compound	space group	functional	strongest infrared line's intensity [km/mol]
monoclinic Mg2CoTaO6	C2/m	ML-r2SCAN+U and HSE06	1592
tetragonal Ba2CrFe24AsPbO44	I-4	ML-r2SCAN+U and HSE06	6864
monoclinic RbCrF4	P21/c	ML-r2SCAN+U and HSE06	426
CaMg3Se4	Fmmm	ML-r2SCAN+rVV10 and r2SCAN	703
orthorhombic YSr2VN4	Pmn21	ML-r2SCAN meta-GGA	2440
orthorhombic MgP2O5	Cmcm	ML-PBEsol+U	1389
triclinic C16H19NO2S	P-1	ML-r2SCAN meta-GGA	1217
CaY2TiO6	R3	ML-r2SCAN meta-GGA	2822
ZnSe2O5	C2/c	ML-r2SCAN meta-GGA	1139
GeTi2O4F2	Pnma	ML-r2SCAN+U and HSE06	2448
orthorhombic Sr2ZnTe3	Pnma	ML-r2SCAN+rVV10 and r2SCAN	200
monoclinic CsIn3AsP2	P2/m	ML-r2SCAN+rVV10 and r2SCAN	451
Sr3NF3	P21/m	ML-r2SCAN meta-GGA	641
monoclinic Sr2Mn(BS3)2	C2/m	ML-r2SCAN+U and HSE06	1703
triclinic Sr3(BO3)P	P1	ML-r2SCAN meta-GGA	1465
triclinic AuGeSe3	P-1	ML-r2SCAN+rVV10 and r2SCAN	180